Formula; Symmetry; Functional; Reflectance (550 nm) [%]
Ti2Ta2Ru; I4/mmm; ML-r²SCAN; 55.0